These calculated values have been blurred a little, so none is exact

compound & symmetry & case & method & remark & result \\
\hline
zinc-blende GaAs & - & As on Ga's site next to S on As's site & approximate HSE06 & - & binding energy for E_F pinned at mid-gap 0.62 eV \\
α-quartz SiO2 & - & complex of substitutional As on the Si site and one Mg atom in place of a host Si atom at nearest-neighbour separation & approximate HSE06 & As_Si–Mg_Si(-3) has rearranged away from the named sites; the host may rearrange around As_Si–Mg_Si(-3); As_Si–Mg_Si(-3) may not be converged & (-1/-3) level measured from the valence band maximum 6.69 eV \\
HfZrO4 & Pc & Ti replacing a Hf atom beside Mg replacing a Hf atom, an ordered alloy & approximate HSE06 & the host may rearrange around Mg_Hf–Ti_Hf(+2); the host may rearrange around Mg_Hf(+1); a lower state of Mg_Hf(+1) may be missing; the host may rearrange around Ti_Hf(+2) & binding energy (Fermi level at the host's own trapped hole's level) 0.06 eV \\
θ-Al2O3 & C2/m & first-neighbour pair formed by an empty O lattice site and an empty Al lattice site & approximate HSE06 & v_Al(-3) may not be converged & energy lowering upon pairing, v_Al(-3) + v_O(+1) → v_Al–v_O(-2) 2.65 eV \\
Si2N2O & - & Ta on interstitial sites with charge +2, orthorhombic, unpaired electrons: 3 & approximate HSE06 & - & long-range migration barrier (along [0 0 1]) 1.58 eV \\
monoclinic HfO2 & - & complex of W substituting for Hf and Ba at a site normally held by Hf at nearest-neighbour separation & approximate HSE06 & some electrons of Ba_Hf–W_Hf(-3) may be the host's own & pair binding energy at total charge -3 -0.32 eV \\
HfSiO4 & I41/amd & F on interstitial sites, q = -1, zircon-type & approximate HSE06 & - & activation energy for migration (along [0 0 1]) 0.17 eV \\
4H-SiC & P63mc & one H atom in an interstitial position adjacent to As substituting for Si & approximate HSE06 & - & charge-neutral pair binding energy 1.9 eV \\
zinc-blende SiGe & - & As atom occupying a Si site paired with C at a Si site, an ordered alloy & approximate HSE06 & C_Si(0) can rearrange into a lower defect & neutral-state association energy 0.25 eV \\
2H-WSe2 & - & P on Se's site next to a vacancy of Se & approximate HSE06 & - & thermodynamic 0/-1 level above the valence band 0.17 eV \\
AlN & P63mc & La migration by the vacancy mechanism, wurtzite, on Al's site, paired with a vacancy of Al, charge -3 & approximate r2SCAN & - & kinetic barrier to long-range diffusion (within the (0 0 1) plane) 3.22 eV \\
monoclinic Ga2O3 & - & interstitial Ga atom with the Mg-on-Ga substitution as its nearest neighbour & approximate HSE06 & - & binding energy (positive if they attract) (Mg_Ga(-1) + Ga_i(+1) → Mg_Ga–Ga_i(0)) 0.17 eV \\
monoclinic ZrO2 & P21/c & complex of fluorine on the oxygen site and hafnium replacing a zirconium atom & approximate HSE06 & - & defect-pair binding energy for F_O(0) + Hf_Zr(0) → F_O–Hf_Zr(0) 0.13 eV \\
crystalline InGaZnO4, with Ga and Zn ordered in rows & - & Al on Ga's site next to Zn on Ga's site & approximate HSE06 & - & location of ε(0/-1) above the valence band edge 0.68 eV \\
Cu2O & Pn-3m & Br atom at an interstitial site [-1], cuprite & approximate r2SCAN & The lowest form's or the saddle's largest moves, in the smaller cell and then in HSE06, add up to over 0.8 Å, so HSE06's value is less sure & long-range migration barrier (in all three dimensions) 0.78 eV \\
litharge-type SnO & - & complex of N replacing an O atom and a vacancy on the O site & approximate HSE06 & - & binding energy (positive if they attract) (Fermi level at mid-gap) 0.8 eV \\
silicon & - & substitutional P on the Si sublattice beside P on the Si site & approximate HSE06 & - & charge-conserving binding energy for P_Si(+1) + P_Si(+1) + e⁻ → P_Si–P_Si(+1) -0.07 eV \\
diamond & - & complex of N on the C site and substitutional S on the C sublattice & approximate HSE06 & N_C–S_C(-1) has rearranged away from the named sites; N_C–S_C(-2) has rearranged away from the named sites; at or just beyond a band edge in HSE06 & -1/-2 ionization level above the VBM 5.56 eV \\
ZnS & - & Na(i)^+1, zinc-blende & approximate HSE06 & - & migration barrier (in all three dimensions) 1.06 eV \\
zinc-blende InP & F-43m & O on P's site next to Se on P's site & approximate HSE06 & the host may rearrange around O_P–Se_P(0) & binding energy in the neutral charge state 0.69 eV \\
ZrSiO4 & I41/amd & migration of interstitial F, zircon-type, charge -1 & approximate r2SCAN & - & migration energy (along [0 0 1]) 0.28 eV \\
anatase TiO2 & I41/amd & N_O-N_O complex & approximate HSE06 & a level of N_O–N_O may be missing & binding energy of the pair in charge state -2 -0.34 eV \\
rutile SnO2 & - & Al on the Sn site next to In replacing a Sn atom & approximate HSE06 & Al_Sn–In_Sn(+2) can rearrange into a lower defect; the host may rearrange around Al_Sn–In_Sn(+2) & pair binding energy at total charge +2 0.65 eV \\
hexagonal La2O3 & P-3m1 & Al on La's site next to a vacancy of La & approximate HSE06 & the host may rearrange around Al_La–v_La(0); Al_La–v_La can rearrange into a lower defect; the host may rearrange around v_La(0) & neutral complex dissociation energy 0.25 eV \\